formula	symmetry	case	method	ΔE for site exchange of a nearby atom pair [eV]
tetragonal Zn2MnHf	I4/mmm	Zn and Mn on each other's sites, charge: 0	ML-DFT (r2SCAN)	0.33